Neither calculated nor measured, every value below is a machine-learned model's estimate of what the named method would find. Some random noise has been added.

For SiGe (F-43m) with Ga on the Si sublattice sitting right next to interstitial Zr, the neutral complex binding energy at the ML-HSE06 level of theory is about 1.92 eV.
The pairing energy (isolated neutral defects minus neutral pair, positive if bound) obtained with ML-HSE06 for Si with the Hf_Si substitutional defect sitting right next to Na occupying one Si site is 2.39 eV.
The ML-HSE06 pairwise binding energy for a defect pair in Si with one Ni atom in place of a host Si atom next to interstitial Hf (remark: all defects neutral) is about 2.6 eV.
Going by ML-HSE06, the sequential binding energy (energy with which the preformed neutral cluster holds one further neutral interstitial) for an interstitial Cr atom trapped by a cluster of four Be substituted next to a vacancy in silicon should be about 2.1 eV.
For the Zn interstitial trapped by a complex of one vacancy and three P on adjoining lattice sites in silicon (remark: all defects neutral), the ML-HSE06 interstitial-to-cluster binding energy is 5.1 eV.
Estimated defect binding energy (pair and separate parts all uncharged, positive means bound) for substitutional Zn on the Ge site with the vanadium interstitial as its nearest neighbour in germanium (ML-HSE06): 1.8 eV.
If you need the neutral-pair binding energy (positive when the pair is more stable than its separate neutral parts) for the nearest-neighbour pair of La occupying one Ge site and interstitial Pt in SiGe, ordered as zinc blende (the real alloy is random), ML-HSE06 gives 2.4 eV.
The value we adopt for the ML-HSE06 interstitial trapping energy of a vacancy with two As on neighbouring lattice sites in Si after capturing a single S interstitial (remark: all defects neutral) is 3.3 eV.
Entry for an extra Pt atom between lattice sites trapped by the As2V cluster in Ge: ML-HSE06 trap binding energy (last interstitial only, all species neutral, positive if trapped) = about 3.30 eV.
Question: For Mo occupying one Ge site immediately neighbouring one Li atom in place of a host Ge atom in Ge (Fd-3m), what is the neutral-pair binding energy (positive when the pair is more stable than its separate neutral parts) in ML-HSE06? Answer: 1.3 eV.
Note on Si with the Ti_i defect sitting right next to Mo on the Si sublattice: binding energy (cost of moving the two defects far apart, all species neutral) with ML-HSE06 is about 2.5 eV.
Entry for a pair of adjacent defects in germanium comprising Li at an interstitial site and substitutional In on the Ge site: ML-HSE06 defect binding energy (pair and separate parts all uncharged, positive means bound) = 0.9 eV.
Estimated binding energy (separated minus paired, all defects neutral) for the first-neighbour pair formed by Ni occupying one Si site and Sb substituting for Si in Si (Fd-3m) (ML-HSE06): about 1.6 eV.
For the Pd_i defect bound to a vacancy with four In on neighbouring lattice sites in Si (Fd-3m), ML-HSE06 gives the attachment energy (one extra neutral interstitial joining a neutral cluster, positive if bound) as about 1.7 eV.
ML-HSE06 incremental binding energy (separate cluster and interstitial minus the combined complex, all neutral) for Li at an interstitial site held at a vacancy with four Al on neighbouring lattice sites in Si: about 0.4 eV.
For reference, the ML-HSE06 pair binding energy (neutral charge states, negative if unbound) for Cr at a site normally held by Ge and Au occupying one Ge site in adjacent positions in the SiGe lattice is about 0.3 eV.
If ML-HSE06 is used for the Nb interstitial attached to the Be3V complex in silicon (remark: all defects neutral), the resulting interstitial trapping energy is 2.4 eV.
